Within ML-r2SCAN meta-GGA, SmB₃O₆ (Ibam, #72) is found to have a static εr of 8.3.
Within ML-r²SCAN+rVV10 with HSE06 band edges, CuAu(101) in contact with TiO2-ended cubic perovskite-type SrTiO₃(001) is found to have an n-SBH of 0.42 eV.
Within ML-r²SCAN with hybrid band edges, an a-Ru₀.₇Si₀.₃O₁.₇₁N₀.₁₉ gate dielectric on 4H-SiC (remark: a learned potential made the glass; this method failed a lab check) is found to have a conduction band offset Ec(Ru₀.₇Si₀.₃O₁.₇₁N₀.₁₉) − Ec(4H-SiC) of 0.11 eV.
Within ML-r2SCAN meta-GGA, Co₈Rh (I4/mmm, #139) is found to have a formation energy per atom of 0.01 eV per atom.
Within ML-r²SCAN with HSE06 band edges, an arsenic monovacancy (VAs) in Cs₂Cd₃SiAs₄ (C222, #21) (in the growth that favours it most) (remark: further charges may be stable) is found to have an E_form (EF at midgap) of 1.12 eV.
amorphous Sn58Ge31Hf11 oxide was studied in ML-r2SCAN meta-GGA (remark: a learned potential made the glass), where its static dielectric constant equals 13.1.
LaFeGeO₅ (C2/c, #15) was studied in ML-r2SCAN meta-GGA, where its estimated E_gap equals 1.79 eV.
the interface of Sr₀.₅Pb₀.₅ZrO₃ with KNbO₃ on SrHf₀.₇₅Ti₀.₂₅O₃(001) was studied in an ML model of a dielectric-dependent hybrid + spin-orbit coupling (remark: this method failed a lab check), where its valence band offset Ev(Sr₀.₅Pb₀.₅ZrO₃) − Ev(KNbO₃) equals 0.75 eV.